Estimates, from a fitted model

For each compound: ML-estimated band gap energy [electron volts]; ML-estimated elastic modulus [gigapascals]; ML-estimated thermal conductivity k [W/(m K)]
Cd2GaCuS4, 2.1, 67, 3.7
O25P6S4Si2, 7.1, 64, 3.2
Cs1.7K0.3LiYCl6, 7.3, 27, 0.69
Sr2GeO2S2, 3.7, 72, 1.7
V2Ba2SO9 (P-1, triclinic), 2.0, 74, 1.7
CdGaI4, 2.9, 19, 0.56
Al1.7Ga0.3O3 (R-3c), 8.1, 400, 14
Ga1.11Sb0.89Te0.3, 0.71, 75, 9
Hg3PS4Br, 2.6, 36, 0.47
K2FeSi4Se9S, 2.2, 29, 0.9
K2Hg2.4Zn0.6Ge2S8, 2.7, 35, 0.57
K2Ni2B12O21, 4.0, 100, 4.3
lead(IV) iodide, 1.6, 15, 0.45
Zn0.7Hg0.3Se, 1.3, 63, 1.5
B0.8Pt0.2As, 0.9, 200, 26
Ba2Ge2PdO8, 2.7, 80, 2.6
Cd0.69Zn0.31O, 2.6, 100, 6.4
KZn0.4Mg0.6P, 1.9, 56, 2.6
Cu0.01In0.1Bi1.9S3, 1.2, 46, 0.72
Al0.8Ga0.2N (P63mc, hexagonal), 5.3, 300, 30
In3TaTe2Se2, 1.0, 28, 0.62
Cu0.95Ag0.05N3, 3.9, 25, 2.9
NaBiSO, 1.5, 60, 1.2
MoGePbO6, 3.3, 90, 1.9
Pr2V2FeSe9, 0.50, 58, 0.9
Rb2Mn2Nb2C4O21, 2.3, 40, 2.2
Cu2ZnSn0.33Ge0.67S4, 1.9, 90, 2.8
YMg2MoO6, 2.0, 180, 3.4
CuPd3Ru2O9 (P21/m), 0.62, 110, 5.3
Ca2FeCl0.94O3F0.06, 2.2, 100, 4.7
Li2KYbF6, 5.3, 80, 2.4
Mg0.6Cd0.4SiAs2, 1.9, 80, 4.5